Properties predicted by machine learning (not calculations)

Calculations on the Ni(001)–Ta3N5(110) (pseudobrookite structure) interface with ML-r2SCAN+rVV10 with HSE06 band edges yield a Schottky barrier to the conduction band of 0.52 eV.
With ML-r2SCAN+rVV10 with HSE06 band edges, we obtain for Pt(111) on Sr2TiO4(001) (K2NiF4 structure) a Schottky barrier to the conduction band of 1.41 eV.
Calculations on the Rh(001)–CaTiO3(100) (orthorhombic perovskite structure) interface with ML-r2SCAN+rVV10 with HSE06 band edges yield a Schottky barrier to the conduction band of 0.47 eV.
With ML-r2SCAN+rVV10 with HSE06 band edges, we obtain for the In(101)–LiNbO3(11−20) (lithium niobate structure) interface a Schottky barrier to the conduction band of 0.58 eV.
Calculations on the Ce(001)–BN(0001) (layered boron nitride structure) interface with ML-r2SCAN+rVV10 with HSE06 band edges yield a Schottky barrier to the conduction band of 1.77 eV.
Calculations on the Sc(0001)–NaCl(110) (rock salt structure) interface with ML-r2SCAN+rVV10 with HSE06 band edges yield a Schottky barrier to the conduction band of 1.06 eV.
Calculations on Al(001) on PbF2(111) (fluorite structure) with ML-r2SCAN+rVV10 with HSE06 band edges yield a Schottky barrier to the conduction band of 1.80 eV.
Calculations on the Mo(110)–BaO(001) (rock salt structure) interface with ML-r2SCAN+rVV10 with HSE06 band edges yield a Schottky barrier to the conduction band of 0.49 eV.